Estimated by a model fitted to DFT

When a magnesium fluoride (100)/lithium tantalate (11-20) junction is calculated with ML-r²SCAN+rVV10, the interface separation energy is 2.08 J/m².
When a LuRh2(100)/nickel arsenide (10-10) junction is calculated with ML-r²SCAN+rVV10, the interface separation energy is 3.58 J/m².